# Neural-network predictions for known or invented materials

## SiO2/HfO2 (amorphous, oxide dipole layer with Ba/Rb = 50/50)
ML-r2SCAN results
remark: a learned potential made the glass; this method failed a lab check; the HfO2 is largely crystalline
Vth shift: -1.80 V